Surrogate-model predictions

1. Fm-3m TiC(100) on Fd-3m LaPt2(111): ML-predicted r2SCAN+rVV10 work of separation 2.3 J/m²
2. Cmcm Hf3AlN(010) on P-3m1 Sc2C(0001): ML-predicted r2SCAN+rVV10 work of separation 2.9 J/m²
3. P6/mmm YSi₂(112̄0)/P6̄m2 NbN(101̄0) junction: ML-predicted r2SCAN+rVV10 work of separation 1.6 J/m²
4. I4̄ Ni₃P(110)/Fm3̄m ScSb(100) junction: ML-predicted r2SCAN+rVV10 work of separation 1.9 J/m²
5. I4/mcm Zr₂Ni(110)/I4̄2d AgInTe₂(001) junction: ML-predicted r2SCAN+rVV10 (remark: this method failed a lab check: work of separation) work of separation 2.8 J/m²
6. Ga(010)/NiGe(011) interface: ML-predicted r2SCAN+rVV10 (remark: this method has passed no lab check, and failed one on pairs that react) work of separation 2 J/m²
7. I4/mcm Nb5Si3(110) on C2/m HgCdO2(11-1): ML-predicted r2SCAN+rVV10 (remark: this method failed a lab check: work of separation) work of separation 4 J/m²
8. Fm3̄m ScN(100)/Fm3̄m K₂O(111) junction: ML-predicted r2SCAN+rVV10 work of separation 0.3 J/m²
9. P3̄m1 CaMg₂Sb₂(0001)/Fm3̄m SrF₂(111) junction: ML-predicted r2SCAN+rVV10 work of separation 0.6 J/m²
10. Pm3̄m Ni₃Si(110)/P6₃/mmc Pt₂Si₃(0001) junction: ML-predicted r2SCAN+rVV10 work of separation 4.5 J/m²
11. Imm2 Cu₂GeTe₃(121)/P4/mmm TiAl(101) junction: ML-predicted r2SCAN+rVV10 work of separation 2 J/m²
12. CuZn(110)/Mo₂C(110) interface: ML-predicted r2SCAN+rVV10 (remark: this method has passed no lab check, and failed one on pairs that react) work of separation 3.2 J/m²
13. Pm-3m Ti3AlC(100) on P6/mmm LaZn5(10-10): ML-predicted r2SCAN+rVV10 work of separation 2.7 J/m²
14. Pm-3m Cu3Au(100) on Fd-3m MgAl2O4(100): ML-predicted r2SCAN+rVV10 (remark: this method failed a lab check: work of separation) work of separation 1.3 J/m²
15. P4/mmm TiAl(110)/Pnnm RuAs₂(010) junction: ML-predicted r2SCAN+rVV10 (remark: this method failed a lab check: work of separation) work of separation 2.6 J/m²
16. Rh(001)/AlPO₄(101̄2) interface: ML-predicted r2SCAN+rVV10 (remark: this method failed a lab check: a work of adhesion's change between two substrates) work of separation 1 J/m²